Estimated by a model fitted to DFT

We ran estimated r²SCAN+rVV10 on In(110)/SrMg₂Bi₂(10-11) (remark: this method failed a lab check: work of separation) and found that its work of separation is 0.61 J/m².

We ran estimated r²SCAN+rVV10 on ZnSe(110)/ScVO₄(101) and found that its work of separation is 0.47 J/m².

We ran estimated r²SCAN+rVV10 on hexagonal GaN(10-10)/cubic HfO₂(111) and found that its work of separation is 1.72 J/m².

We ran estimated r²SCAN+rVV10 on fcc Co(110)/Na₂Te(111) (remark: this method failed a lab check: work of separation) and found that its work of separation is 0.87 J/m².

We ran estimated r²SCAN+rVV10 on FePt(100)/AuSn₄(001) and found that its work of separation is 2.92 J/m².

We ran estimated r²SCAN+rVV10 on Ni₃P(101)/Nb₂O₅(001) (remark: this method failed a lab check: work of separation) and found that its work of separation is 1.08 J/m².

When LaGa₂(0001)/In(001) is calculated with estimated r²SCAN+rVV10, the work of separation is 2 J/m².

When Sn(100)/Mo(110) is calculated with estimated r²SCAN+rVV10, the work of separation is 3.28 J/m².